Machine-learning estimates, not calculations

1. P6322 Ni3N(10-11) on P-3m1 Ag2F(10-10): surrogate r2SCAN+rVV10 W_sep 2.6 J/m2
2. tetragonal NbAs(103) deposited on rhombohedral RbErO2(10-14): surrogate r2SCAN+rVV10 (remark: this method failed a lab check: work of separation) W_sep 0.91 J/m2